According to ML-r2SCAN, paired Bi-on-Ta and Ta-on-Bi antisites in BiTaO4 (bismuth tantalate) (P-1) (charge: 0) has a formation energy of a pair of neighbouring anti-site defects of 2.30 eV.

At the ML-r2SCAN+U level, the (102) face of TeO3 (tellurium trioxide) (P2_12_12_1) shows a surface energy per unit area of 1.09 J/m².

At the ML-r2SCAN level, Ta14Tl7GaCu3Ge7 (P3m1) shows a modulus of rigidity (G) of 46.3 GPa.

According to ML-r2SCAN+rVV10, monolayer h-BN on ZrSiSe has an ideal work of separation (unrelaxed) of 0.27 J/m².